Rough figures, taken from calculations and perturbed at random.

Q: What is the approximate r2SCAN (VASP, relaxed) ΔΦBn for the P impurity occupying Si site 1 in layer 3 of an amorphous Ti0.50(Si,Ge)0.50 contact to Si0.5Ge0.5 (1 Ge and 3 Si neighbors, wide sample 10)? A: -0.2 eV.
With the approximate r2SCAN+rVV10 with HSE06 band edges functional, the conduction band discontinuity ΔEc (positive if higher in InGaAs2) for a film of tetragonal InGaAs2(100) [zincblende (110)] on monoclinic ScTaO4(110) works out to about -1.69 eV.
The value we adopt for the approximate r²SCAN valence band discontinuity ΔEv (positive if higher in Si0.5Ge0.5) of the interface between the Si0.5Ge0.5 film and the Si(001) substrate (remark: the alloy is an ordered stand-in) is about 0.22 eV.
Property: segregation energy E_seg from the GaN interior; system: Sn in place of Al or Ga at the interface of Al0.25Ga0.75N on GaN(0001) (0.95×10¹⁴ per cm²); approximate r²SCAN value: 0.0 eV.
The short answer is that the approximate r²SCAN upper-bound migration energy Em parallel to the (0 1 0) plane for P diffusing interstitially in polar orthorhombic HfO2 (+5 charge state) is 1.73 eV.
Checked the approximate r²SCAN segregation energy E_seg from the Si0.5Ge0.5 interior for Zn in place of Ge or Si at the interface of Si0.5Ge0.5 on Ge(001) (0.78×10¹⁴ per cm²) (remark: the alloy is an ordered stand-in) and got -0.32 eV.
For reference, the approximate r2SCAN (VASP, relaxed, spin orbit: False) ΔΦBn for In for Si in plane 1 (site 1, with 1 Hf and 4 Si as neighbours) at a contact of amorphous Hf0.50Si0.50 on Si, sample 4 is about 0.24 eV.
Using approximate HSE, we find that the binding energy for neutral defects (energy released on pairing) for Mg on Ti's site next to a vacancy of O in anatase TiO2 (I41/amd) is about 5.03 eV.
The approximate HSE result for the binding energy for neutral defects (energy released on pairing) of Sn on Ga's site next to Sn on In's site in InGaZnO4 (P2/m, an ordered alloy) is -0.24 eV.
The entry for GaN covered by amorphous Ga0.8Y0.2O1.5 (remark: a learned potential made the glass; this method failed a lab check: barrier for electrons) records the approximate r2SCAN with hybrid band edges ΔEc (Ga0.8Y0.2O1.5 relative to GaN) as 0.71 eV.
The approximate r2SCAN+rVV10 with HSE06 band edges prediction for the valence band discontinuity ΔEv (positive if higher in BaTiO3) of a film of tetragonal BaTiO3(100) on tetragonal SnF4(001) is about 5.05 eV.
The predicted conduction band discontinuity ΔEc (positive if higher in As2Te3) for a film of monoclinic As2Te3(100) on rhombohedral Ba3Nb2O8(0001), using approximate r2SCAN+rVV10 with HSE06 band edges, is about -3.5 eV.
The approximate r²SCAN result for the (3-/-) CTL above the VBM of an Y–Mg defect pair (Y_Hf–Mg_Hf) in ferroelectric orthorhombic HfO2 is about 0.7 eV.
Based on approximate HSE, the metastable (4-/3-) CTL below the CBM for a W–La defect pair (W_Hf–La_Hf) in monoclinic HfO2 (remark: some electrons of La_Hf–W_Hf(-4) may be the host's own) is estimated at -0.1 eV.
According to approximate PBE0, the binding energy for (N_O-N_O)⁺ from N_O⁰ + N_O⁺ (energy released on pairing) for a N–N defect pair (N_O–N_O) in o-HfO2 (Pca2_1) equals 2.72 eV.
The approximate r2SCAN+rVV10 with HSE06 band edges value of the conduction band discontinuity ΔEc (positive if higher in WSTe) for WSTe on SnSe2 (remark: unreliable, as it has next to no gap) is 1.0 eV.
